Please note that all values here are machine-learned estimates of the indicated method's results, not actual calculations or measurements. Some random noise has been added.

Estimated interfacial work of separation for an interface holding 13.4 carbon atoms per square nanometre between RuAl(110) and ReB₂(11-20) (remark: not checked against measurements) (ML-predicted r2SCAN): about 3.3 J m-2.
The ML-predicted HSE06 value of the pair binding energy (energy cost of separating the pair) for neutral defects for B replacing Si adjacent to Ge replacing Si (BSi–GeSi) in sinoite (Si2N2O) is 1.45 eV.
Property: relaxed work of separation; system: Ir(111) deposited over 11.1 boron atoms per square nanometre on tetragonal zirconia-type HfO₂(101) (remark: this method failed a lab check: a work of adhesion's change between two substrates); ML-predicted r2SCAN+rVV10 value: 2.9 J m-2.
For the first-neighbour pair formed by the Se monovacancy and the H_Se substitutional defect in 1L-MoSe₂, ML-predicted HSE06 gives the neutral-state binding energy as 1.34 eV.
Note on a complex of C at the O position and N in an interstitial position (C_O–Nᵢ) in beta-gallium(III) oxide (C2/m, monoclinic): binding energy (positive if they attract) (between neutral defects) with ML-predicted HSE06 is about 3.71 eV.
The ML-predicted r2SCAN+rVV10 prediction for the work of separation (relaxed, with the impurity staying on whichever surface gives the lower energy) of Ir(111) in contact with RuO₂(110) across an interface containing an amount of fluorine equivalent to 0.42 ML (remark: this method has passed no lab check, and failed one on pairs that react) is 1.58 J m-2.
For the (Bi(O)–C(Al)) defect complex in rhombohedral LaAlO3, the binding energy (positive if they attract) (between neutral defects) expected from ML-predicted HSE06 is 5.4 eV.
Within the ML-predicted HSE06 approximation, the pairing energy for neutral pair from neutral constituents (energy cost of separating the pair) for the Cr_Si–Mn_i center in zinc-blende Si0.5Ge0.5 (ordered mixed crystal) takes the value about 2.93 eV.
Checked the ML-predicted r2SCAN segregation energy per dopant atom for the Mg_Si substitutional defect at an interface site in the K (bcc)/SiGe(110) stack (remark: an idealized interface) and got -1.5 eV.
